Estimates for ideal, clean interfaces

Calculations on WSe2(0001) [P63/mmc] deposited on LaInO3(100) [Pnma] with estimated r²SCAN+rVV10 yield a work per unit area to separate the interface into two free surfaces of 0.43 J/m2.
Calculations on CuZn(110) on top of ζ-Fe2N-structured V2C(110) with estimated r²SCAN+rVV10 (remark: this method has passed no lab check, and failed one on pairs that react) yield a reversible work per unit area to separate the interface into two free surfaces of 3.28 J/m2.
Calculations on TiAl(110) [P4/mmm] deposited on PbTiO3(100) [P4mm] with estimated r²SCAN+rVV10 (remark: this method failed a lab check: work of separation) yield a work per unit area to separate the interface into two free surfaces of 2.38 J/m2.
With estimated r²SCAN+rVV10, we obtain for ZrSi2(021) [Cmcm] deposited on YGa2(0001) [P6/mmm] a work per unit area to separate the interface into two free surfaces of 2.67 J/m2.